Estimated by a model fitted to DFT

compound	theory	remark	work of separation [J/m²]
hexagonal PbI₂(0001)/orthorhombic BaH₂(001)	estimated r2SCAN+rVV10	-	0.23
hexagonal Tc(101̄0)/triclinic CaGe₂O₅(100)	estimated r2SCAN+rVV10	this method failed a lab check: work of separation	1.79
trigonal Ge₂Sb₂Te₅(0001)/cubic PbSe(100)	estimated r2SCAN+rVV10	-	0.28
β-W(110)/Cu3Au-type PaIr₃(110)	estimated r2SCAN+rVV10	-	5.8
cubic Laves phase ScNi₂(111)/tetragonal TiSb₂(110)	estimated r2SCAN+rVV10	-	3.02
I4/mmm TiAl3(001) on R-3m MgCN2(01-12)	estimated r2SCAN+rVV10	this method failed a lab check: work of separation	0.78
cubic HfN(100)/cubic NbN(100)	estimated r2SCAN+rVV10	-	3.74
Ni(111) on Li3PO4(110) (lithiophosphate structure)	estimated r2SCAN+rVV10	this method failed a lab check: a work of adhesion's change between two substrates	0.65
I4/mcm Mo5Ge3(100) on Fm-3m BaTe(100)	estimated r2SCAN+rVV10	this method failed a lab check: work of separation	1.04
R32 Ni3Se2(10-11) on Im-3m K(100)	estimated r2SCAN+rVV10	-	1.09
MAX-phase Zr₂InN(0001)/chalcopyrite AgGaTe₂(103)	estimated r2SCAN+rVV10	this method failed a lab check: work of separation	2.53
Ta(110)/PbWO₄(101)	estimated r2SCAN+rVV10	this method failed a lab check: a work of adhesion's change between two substrates	1.15